ML estimates (not first-principles results)

MgZn2As2 (P42/nmc), interstitial As by ML-DFT-HSE06 (remark: further charges may be stable) → (0/-) level relative to the valence band maximum 0.52 eV
orthorhombic Ag2SiSe3 (Cmc2_1), calculated at 300 K by ML-r2SCAN+rVV10 → isotope-pure lattice thermal conductivity (LTC) 0.38 W/(m·K)
β-Al1.5In0.5O3/β-AlIn0.5Ga0.5O3 on β-Al0.75Ga1.25O3(001) by an ML model of a dielectric-dependent hybrid + SOC (remark: this method failed a lab check) → band offset CBM(second layer) − CBM(first layer) -0.72 eV
ZrNi/SiO2 interface by ML-DFT-r2SCAN (remark: a learned potential made the glass) → unrelaxed work of adhesion 2.23 J/m²
tetragonal CrCo4Ga3 (P4/mmm) by ML-DFT-r2SCAN → formation energy from the elements -0.12 eV per atom
monoclinic GeC2O4 (10-1) (C2/c), from the bulk band edges by ML-DFT-HSE06 → ionization potential (IP) 7.45 eV
SrPaGaCo4 (Pnma) by ML-DFT-r2SCAN → intrinsic resistivity at 300 K 92 micro-ohm cm
monoclinic Li5Fe2GeOsPd3 (C2/m) by ML-DFT-r2SCAN → formation energy from the elements -0.20 eV per atom
bilayer MoFeF5 by ML-r2SCAN+rVV10 (remark: this method failed a lab check) → separation work 0.315 J/m²
NaMoSbO5 (P21/c) by ML-r2SCAN+U (remark: without LO-TO splitting) → top zone-centre optical mode 963 cm⁻¹
orthorhombic Fr6HoAlHg3O9 (Pnma) by ML-DFT-r2SCAN (remark: 4f levels left out) → estimated band-gap energy 2.48 eV
CaSc2Ga3 (P4/mmm) by ML-DFT-r2SCAN → estimated band-gap energy 0.00 eV
tetragonal YCu4Si2 (P4_2/mnm) by ML-r2SCAN, quasi-harmonic to first order → mean linear thermal expansion coefficient at room temperature from r2SCAN 13.4 10⁻⁶/K
amorphous B oxynitride with 49% N by ML-r2SCAN with HSE06's shift (remark: a learned potential made the glass; this method failed a lab check) → estimated E_Tauc 5.10 eV
GaAsP (12.5% P)/In0.125Ga0.875As0.875Sb0.125 heterojunction, strained to InP (001) by ML-HSE06 + SOC (remark: this method failed a lab check) → band offset CBM(second layer) − CBM(first layer) -0.15 eV
rhombohedral TlLuS2 (R-3m), point defect Lu_Tl, optimal growth conditions for forming the defect by ML-r2SCAN+rVV10 with HSE06 band edges (remark: further charges may be stable) → formation energy with the Fermi level at midgap 2.39 eV